According to ML-r²SCAN+rVV10 with HSE06 band edges, a trigonal CaZn2As2 (0001)/cubic CdTe (111)B junction has a VBO (CaZn2As2 relative to CdTe) of 0.77 eV.
According to ML-r²SCAN+rVV10 with HSE06 band edges, a tetragonal CdSiAs2 (101)/zinc-blende ZnTe (110) junction has a VBO (CdSiAs2 relative to ZnTe) of 0.12 eV.
At the ML-r²SCAN+rVV10 with HSE06 band edges level, a rhombohedral Bi2Te3 (0001)/monoclinic YNbO4 (22-1) junction, lattice match 2 shows a VBO (Bi2Te3 relative to YNbO4) of 2.62 eV.
According to ML-r²SCAN+rVV10 with HSE06 band edges, a trigonal BaZnO2 (0001)/hexagonal Na3As (10-10) junction has a VBO (BaZnO2 relative to Na3As) of -1.88 eV.